Compound  Symmetry  Theory  Modulus of hydrostatic compression [GPa]
orthorhombic ScFe2SiC  Cmcm, #63  ML-DFT-r2SCAN  158